Estimates from a network trained on simulations for real and hypothetical materials

compound  method  remark  tensile modulus [GPa]
amorphous Hf54Ti38P8 oxide  ML-r2SCAN+rVV10  a learned potential made the glass  126
amorphous Hf77Ni23 oxide  ML-r2SCAN+rVV10  a learned potential made the glass  145